orthorhombic strontium indium sulfide (Fddd, orthorhombic), antisite strontium on the indium sublattice; ML-r²SCAN+rVV10 with HSE06 band edges (remark: further charges may be stable); (0/−1) charge transition level above the VBM: 1.0 eV
Cu(001) coating on LiCl(110); ML-r²SCAN+rVV10 with HSE06 band edges; Schottky barrier to the conduction band: 3.7 eV
Pt(001) on Ti-ended Ti2SnC(0001) (211 MAX structure); ML-r²SCAN+rVV10 (remark: this method failed a lab check); separation work: 6.3 J/m2
orthorhombic CsPrTi2Be2O8 (Pmn2_1, orthorhombic); ML-r²SCAN; static dielectric constant: 23
orthorhombic Ba3TiP3 (Cmce, orthorhombic), (001) surface; ML-r²SCAN+rVV10; WF: 2.2 eV
In17Se71S12 glass; ML-r²SCAN+rVV10 (remark: a learned potential made the glass); elastic modulus: 19 GPa
Ca3LaSe4 (I4/mmm); ML-r²SCAN+rVV10; K0: 60 GPa
hexagonal NbSe2(0001) with a TiO2(101) [P4_2/mnm] overlayer; ML-r²SCAN+rVV10 (remark: this method failed a lab check); ideal work of separation (W_sep): 0.4 J/m2